## WSi2(110)/Pb2ZrTiO6(110) [perovskite (100)] junction
ML-r2SCAN+rVV10 results
remark: this method failed a lab check
work of separation: 1.65 J m-2

## SnTe(110)/Ga2AsP(100) [zincblende (110)] junction
ML-r2SCAN+rVV10 results
remark: this method failed a lab check
work of separation: 0.59 J m-2

## Ta(110)/MgSe2(100) junction
ML-r2SCAN+rVV10 results
remark: this method failed a lab check
work of separation: 3.24 J m-2

## Y2SiO5(10-1)/Ca2ZnN2(001) junction
ML-r2SCAN+rVV10 results
remark: this method failed a lab check
work of separation: 1.14 J m-2

## AlF3(0001)/PdF4(100) junction
ML-r2SCAN+rVV10 results
remark: this method failed a lab check
work of separation: 1.43 J m-2

## AuZn(110)/ZnTe(100) junction
ML-r2SCAN+rVV10 results
remark: this method failed a lab check
work of separation: 0.93 J m-2

## Ti6O(10-11)/ferroelectric orthorhombic HfO2(110) junction, coincidence cell 3
ML-r2SCAN+rVV10 results
remark: this method failed a lab check
work of separation: 2.93 J m-2

## Gd2BiO2(103)/BaAgP(10-10) junction
ML-r2SCAN+rVV10 results
remark: this method failed a lab check
work of separation: 0.85 J m-2

## Ca2V2O7(101)/RbAlF4(001) junction
ML-r2SCAN+rVV10 results
remark: this method failed a lab check
work of separation: 0.44 J m-2

## Ti2Se(100)/Al(100) junction
ML-r2SCAN+rVV10 results
remark: this method failed a lab check
work of separation: 2.38 J m-2

## Fm-3m Pt(100) on P63/mmc Al5C3N(0001)
ML-r2SCAN+rVV10 results
remark: this method failed a lab check
work of separation: 2.27 J m-2

## BeO(10-10)/NdNbO4(010) junction
ML-r2SCAN+rVV10 results
remark: this method failed a lab check
work of separation: 1.16 J m-2

## Pmmn Ag3Sn(001) on Pm-3m LaMg(100)
ML-r2SCAN+rVV10 results
remark: this method failed a lab check
work of separation: 2.14 J m-2

## Cu2GeS3(010)/CdSnAs2(110) junction
ML-r2SCAN+rVV10 results
remark: this method failed a lab check
work of separation: 0.76 J m-2

## PtGeSe(100)/SrSnSe3(110) (Pm-3m) junction, coincidence cell 4
ML-r2SCAN+rVV10 results
remark: this method failed a lab check
work of separation: 1.00 J m-2

## TiC(100)/InTaO4(110) junction
ML-r2SCAN+rVV10 results
remark: this method failed a lab check
work of separation: 1.25 J m-2